Approximate values from a learned model:

Q: What does ML-DFT (r2SCAN) give for GaCuIrLa₂ in P2₁/m?
A: The plasma energy is 2.89 eV.

Task: estimate the ML-r2SCAN+rVV10 with HSE06 band edges result for Ba₃As₂O₈(01-15) (R-3m) grown on InGaAs₂(100) (P-4m2) [zincblende (110)].
Answer: valence-band offset (Ba₃As₂O₈ minus InGaAs₂) -3.78 eV

Q: What does ML-DFT (r2SCAN) give for Sr3Ce2ZrAs6 in C2/m (remark: without LO-TO splitting)?
A: The highest optical phonon frequency at Γ is 210 1/cm.

Q: What does ML-r2SCAN+rVV10 give for Y(0001) on CaWO4(001) (scheelite structure) (remark: this method failed a lab check)?
A: The ideal work of separation (W_sep) is 2.09 J/m^2.

Task: estimate the ML-DFT (r2SCAN) result for Au₈Ni₄Sr in I4/mmm.
Answer: ρ(300 K) 16.2 μΩ cm

Q: What does ML-DFT (r2SCAN) give for Pt₂Ru₂Ir₄NiGa₃ in Cm?
A: The average linear thermal expansivity at T = 300 K is 8.2 ×10⁻⁶ K⁻¹.

Task: estimate the ML-r2SCAN+rVV10 result for Zn4SnSe5 in I4/m.
Answer: incompressibility 72 GPa

Task: estimate the ML-r2SCAN+rVV10 result for Mo(110) deposited on TiO2-terminated BaTiO₃(001) (remark: this method failed a lab check).
Answer: ideal work of separation (W_sep) 2.52 J/m^2